# Learned estimates of DFT results for known or invented materials

crystal & symmetry & system & theory & remark & result \\
\hline
triclinic CaSi$_2$O$_5$ & - & substitutional nitrogen impurity at the oxygen site ($\mathrm{N_{O}}$) & ML-r2SCAN with HSE06 band edges & further charges may be stable & ε(1-/0) − E$_v$ 2.2 eV \\
B$_{26}$H$_{29}$HgNbAs$_3$ & P1 & - & ML-r2SCAN+rVV10 & - & formation energy per atom -0.1 eV atom⁻¹ \\
Mg$_9$Sc$_4$Al$_2$F$_{24}$ & C2/m & - & ML-r2SCAN+rVV10 & - & G 32 GPa \\
W (tungsten) & P6$_3$/mmc & Sn as a dilute alloying solute & ML-DFT-r2SCAN & - & solution enthalpy referenced to the pure solute element 1.9 eV \\